{"compound": "Cd0.8125Zn0.1875Se/Mg0.4375Zn0.5625Te heterojunction, coherently strained to (001)-oriented ZnTe", "method": "ML-HSE06 with spin–orbit coupling", "remark": "this method failed a lab check", "valence band step from Zn0.5625Mg0.4375Te to Zn0.1875Cd0.8125Se [eV]": -0.5}
{"compound": "In0.5Al0.1875Ga0.3125As/AlSb0.4375P0.5625 heterojunction, coherently strained to (001)-oriented GaSb", "method": "ML-HSE06 with spin–orbit coupling", "remark": "this method failed a lab check", "valence band step from AlP0.5625Sb0.4375 to In0.5Al0.1875Ga0.3125As [eV]": 0.0}
{"compound": "In0.5Al0.4375Ga0.0625As/In0.75Ga0.25P on InP(001)", "method": "ML-HSE06 with spin–orbit coupling", "remark": "this method failed a lab check", "valence band step from In0.75Ga0.25P to In0.5Al0.4375Ga0.0625As [eV]": 0.1}
{"compound": "InP/In0.9375Al0.0625As on GaAs(110)", "method": "ML-HSE06 with spin–orbit coupling", "remark": "this method failed a lab check", "valence band step from In0.9375Al0.0625As to InP [eV]": -0.6}